* La4Bi2AsN2 (C2/m): ML-r2SCAN+rVV10 K_0 39.9 GPa